Y6Ag3Al in P6_3cm / ML-DFT (r2SCAN) / ρλ along the worst axis 51 ×10⁻¹⁶ Ω m²
SrO2Ir2As in P4/mmm / ML-DFT (r2SCAN) / ρλ along the worst axis 100 ×10⁻¹⁶ Ω m²
Lu4NiP in P4/mcc / ML-DFT (r2SCAN) / ρλ along the worst axis 40 ×10⁻¹⁶ Ω m²
Sr3Hf3Mg3Zn10In in P4/mmm / ML-DFT (r2SCAN) / ρλ along the worst axis 66 ×10⁻¹⁶ Ω m²
Y3GaK3 in C2/m / ML-DFT (r2SCAN) / ρλ along the worst axis 145 ×10⁻¹⁶ Ω m²
Ti2CoNi2CuZn2 in P-4m2 / ML-DFT (r2SCAN) / ρλ along the worst axis 15 ×10⁻¹⁶ Ω m²
La3In7As4 in C2/m / ML-DFT (r2SCAN) / ρλ along the worst axis 60 ×10⁻¹⁶ Ω m²
Mg14Al2Ga2SnRh3 in P4/mmm / ML-DFT (r2SCAN) / ρλ along the worst axis 24 ×10⁻¹⁶ Ω m²
Mg2RhO in I-42d / ML-r²SCAN+rVV10 / ρλ along the worst axis 101 ×10⁻¹⁶ Ω m²
Sc2In3Co2 in Cmmm / ML-DFT (r2SCAN) / ρλ along the worst axis 44 ×10⁻¹⁶ Ω m²
Rh6Cu5As in Immm / ML-DFT (r2SCAN) / ρλ along the worst axis 12 ×10⁻¹⁶ Ω m²
Sr3Ca12MgGa8 in I-4m2 / ML-DFT (r2SCAN) / ρλ along the worst axis 52 ×10⁻¹⁶ Ω m²